Approximate values from a learned model for real and hypothetical materials (not simulated directly).

According to ML-r2SCAN, CdZn4Se4O (Imm2) has a universal elastic anisotropy (AU) of 0.7.